Neural-network predictions for real and hypothetical materials (not calculations).

Compound, Theory, n-SBH [eV]
interface between Co(0001) and LiCl(110), ML-r²SCAN+rVV10 with HSE06 band edges, 3.7
interface between Rh(111) and β-gallia-structured Al2O3(100), ML-r²SCAN+rVV10 with HSE06 band edges, 3.0